AgBSe2 in C2 by ML-r²SCAN+rVV10 => conduction-band effective mass along c 0.47 m_e
SrAlCl5 in C2/c by ML-r²SCAN+rVV10 => conduction-band effective mass along c 0.48 m_e
Ba13SrP7BrCl2F4 in P-3m1 by ML-r²SCAN+rVV10 => conduction-band effective mass along c 0.72 m_e
TlInSnF6 in P312 by ML-r²SCAN => conduction-band effective mass along c 0.82 m_e
CoPuF6 in R-3 by ML-r²SCAN+U => conduction-band effective mass along c 18.2 m_e
Sr2MgP2 in Cmc21 by ML-r²SCAN+rVV10 => conduction-band effective mass along c 0.75 m_e
BaY2GeN4 in Cmcm by ML-r²SCAN => conduction-band effective mass along c 0.88 m_e
Ca3AlAs3 in Cmce by ML-r²SCAN+rVV10 => conduction-band effective mass along c 0.62 m_e
AgVTeF6 in P312 by ML-r²SCAN+U => conduction-band effective mass along c 8.6 m_e
K3NaMg2Si2O8 in Pc by ML-r²SCAN => conduction-band effective mass along c 0.49 m_e
Sm2CoGaO6 in R-3 by ML-r²SCAN+U => conduction-band effective mass along c 1.21 m_e
Ca6N3Br2Cl in P-3m1 by ML-r²SCAN => conduction-band effective mass along c 0.92 m_e
Cs2TaSF5 in I4mm by ML-r²SCAN+rVV10 => conduction-band effective mass along c 12.4 m_e
Cu2NbO4F in C2 by ML-r²SCAN => conduction-band effective mass along c 3.3 m_e
La3Si2O8Cl in I422 by ML-r²SCAN => conduction-band effective mass along c 7.7 m_e
Ra2V2Ga5CuS14 in P-4 by ML-r²SCAN => conduction-band effective mass along c 10.0 m_e
CaBeB14 in Imma by ML-r²SCAN => conduction-band effective mass along c 0.44 m_e
Ta3SeO6Cl in P3m1 by ML-r²SCAN+rVV10 => conduction-band effective mass along c 2.04 m_e
CsPbInCl6 in Pca21 by ML-r²SCAN+rVV10 => conduction-band effective mass along c 1.27 m_e
RbSbF6 in P42/mcm by ML-r²SCAN => conduction-band effective mass along c 0.84 m_e
Cs2MgS2 in Ibam by ML-r²SCAN+rVV10 => conduction-band effective mass along c 0.31 m_e
ScF3 in Cmcm by ML-r²SCAN => conduction-band effective mass along c 2.76 m_e
HfHSeF in R3m by ML-r²SCAN+rVV10 => conduction-band effective mass along c 0.98 m_e
InTa3(PO4)6 in R3 by ML-r²SCAN+U => conduction-band effective mass along c 5.4 m_e